Estimates, from a fitted model

Columns: ML-estimated static dielectric constant; ML-estimated highest Γ-point phonon frequency [meV]; ML-estimated microhardness [GPa]
GePbSeO₆ is 22.8, 98.0, 5.1
Zn₂ScDyO₅ is 13.5, 84.1, 7.7
NaNdSe2 is 13.6, 22.0, 1.7
Ba₀.₈Sr₀.₂AgP is 21.3, 29.5, 3.1
S₂GeO₆ is 6.2, 133, 3.8
C12Cl10O is 3.68, 203, 1.7
Ba2Hf5Ge6N2O21 is 12.4, 119, 8
SiS₀.₂O₁.₈ is 4.58, 146, 9
Ti₀.₂₅Zr₀.₂₅Ta₀.₁₅Hf₀.₁Sn₀.₂₅O₂ is 35.8, 103, 9
Al₂Ga₄CoO₁₀ is 10.3, 98.6, 12
AlLu₂BFe₂O₉ is 17.1, 135, 12
TiAl₁₂O₂₀ is 12.4, 109, 16
GdSbO4 (space group C2/c) is 13.5, 93.1, 6.7
ReCoSeO₆ is 8.9, 126, 4.0
Co₀.₉Ba₀.₁MnO₃ is 15.1, 82.7, 10
Bi₆CrO₁₆S₂ is 26.3, 137, 2.7
SrHf₀.₈₄Ti₀.₁₆O₃ (space group Pm3̄m, no. 221) is 45.8, 96.9, 10
VLiBaO₄ is 10.7, 113, 3.8
SrCe3B2S10 is 13.6, 95.4, 3.5
RbAlS2 is 7.4, 62.9, 1.3
PbMn0.5Ti0.5O3 is 286, 90.0, 5.0
NaSbBr₄ is 15.8, 25.4, 0.40
Li₁.₉₈Au₀.₀₂S is 7.5, 50.0, 2.0
GaTbO₃ is 16.4, 84.4, 12